Mg5ZnGe2Pt (space group Pm) was studied in ML-r2SCAN, where its zero point energy equals 31.6 meV/atom.
orthorhombic K2NaCoP2 (space group Ibam, #72) was studied in ML-r²SCAN+rVV10, where its elastic constant (C12) equals 15 GPa.
hexagonal LiCaO2 (space group P63/mmc, #194) (at 300 kelvin) was studied in ML-r2SCAN, where its isochoric heat capacity equals 2.95 MJ/(m³ K).
P on Si's site in Si (space group Cmcm) (in the growth that favours it most) was studied in ML-r²SCAN with HSE06 band edges (remark: further charges may be stable), where its formation energy with Fermi level at valence band top (charge -1) equals 2.40 eV.
triclinic Li8Sc7InIr8Pt8 (space group P1, #1) was studied in ML-r2SCAN, where its formation energy with spin-orbit coupling equals -0.81 eV/atom.
Within ML-r2SCAN, Ba6SrSb4P10 (space group Cmc21) is found to have an elastic constant (C33) of 68 GPa.
Within ML-r²SCAN+rVV10, P63/mmc Co(0001) on R-3m Sb2Te2Se(0001) is found to have an interface dipole of 0.91 eV.
hexagonal ZrScGe3 (space group P63/mmc, #194) was studied in ML-r2SCAN, where its sunlight absorbed by an opaque piece equals 44.5 %.
Within ML-HSE06, Tb2Hf3B2O12 (space group C2) (remark: 4f levels left out) is found to have a predicted least direct gap of 6.26 eV.
Within ML-r2SCAN, BaCrTeO6 (space group P-31c) is found to have a vibrational free energy (1000 K) of -218 meV/atom.
Within ML-r²SCAN+rVV10, tetragonal Ti3Te2 (space group I4/mmm, #139) is found to have a vibrational free energy (50 K) of 30.9 meV/atom.
Within ML-r2SCAN, triclinic MgSiHgO4 (space group P-1, #2) is found to have an elastic constant (C66) of 38.9 GPa.
A gadolinium antisite on the tungsten site in rhombohedral Ba6Gd2W3O18 (space group R-3, #148) (Δμ at the growth limit of lowest defect ΔH_f) was studied in ML-r²SCAN with HSE06 band edges (remark: further charges may be stable), where its formation energy with Fermi level at valence band top (charge +2) equals 1.58 eV.
the interface between Mo(110) and fluorite-structured BaF2(110) was studied in ML-r²SCAN+rVV10, where its spacing equals 2.32 Å.
Within ML-r2SCAN, TbBO3 (space group P63mc) is found to have an elastic constant (C12) of 109 GPa.
Within ML-r²SCAN+rVV10, monoclinic C2F8Br2CuN4(11-1) (space group C2/c, #15) is found to have a tensile surface stress averaged over directions of 0.02 N/m.